Estimated by a model fitted to DFT

When Pm-3m ThRh<sub>3</sub>(100) with a P4<sub>1</sub>2<sub>1</sub>2 Ti<sub>5</sub>Si<sub>4</sub>(001) overlayer is calculated with ML-predicted r2SCAN+rVV10, the interface separation energy is 5.83 J/m2.
We ran ML-predicted r2SCAN+rVV10 on P6<sub>3</sub>/mmc Hf(0001) with a C2/c Cu<sub>6</sub>Sn<sub>5</sub>(110) overlayer and found that its interface separation energy is 3.23 J/m2.
When P-3m1 Ti2O(0001) on I4/m Ga2Te5(121) is calculated with ML-predicted r2SCAN+rVV10 (remark: this method failed a lab check: work of separation), the interface separation energy is 3.19 J/m2.
We ran ML-predicted r2SCAN+rVV10 on Cu(001) on LaInO3(100) (orthorhombic perovskite structure) (remark: this method failed a lab check: a work of adhesion's change between two substrates) and found that its work of interfacial separation per unit area is 1.44 J/m2.
When Pmc2<sub>1</sub> ScAlN<sub>2</sub>(110) [wurtzite (10-10)] with a P-6m2 MoC(10-10) overlayer is calculated with ML-predicted r2SCAN+rVV10 (remark: this method failed a lab check: work of separation), the interface separation energy is 1.98 J/m2.
We ran ML-predicted r2SCAN+rVV10 on Pm-3m LaPb<sub>3</sub>(110) with a Pm-3m ScAl<sub>3</sub>(110) overlayer and found that its interface separation energy is 1.65 J/m2.
When P63/mmc K3Sb(0001) on P42/mnm MgH2(101) is calculated with ML-predicted r2SCAN+rVV10, the interface separation energy is 0.31 J/m2.
We ran ML-predicted r2SCAN+rVV10 on Fm-3m Mg<sub>2</sub>Sn(110) with a Fm-3m Cu(111) overlayer (remark: this method failed a lab check: work of separation) and found that its interface separation energy is 1.97 J/m2.
When P6<sub>3</sub>/mmc CuScO<sub>2</sub>(10-10) with an Im-3m Ta(110) overlayer is calculated with ML-predicted r2SCAN+rVV10 (remark: this method failed a lab check: work of separation), the interface separation energy is 2.17 J/m2.
We ran ML-predicted r2SCAN+rVV10 on Cmcm NbB(111) on Fd-3m C(111) (remark: this method failed a lab check: work of separation) and found that its interface separation energy is 5.68 J/m2.
When P2<sub>1</sub>/m TiS<sub>3</sub>(001) with an I4/mmm ZrH<sub>2</sub>(101) overlayer is calculated with ML-predicted r2SCAN+rVV10 (remark: this method failed a lab check: work of separation), the interface separation energy is 2.05 J/m2.
We ran ML-predicted r2SCAN+rVV10 on Fm-3m Co2MnSi(111) on F-43m GaP(111)B (remark: this method failed a lab check: work of separation) and found that its interface separation energy is 3.21 J/m2.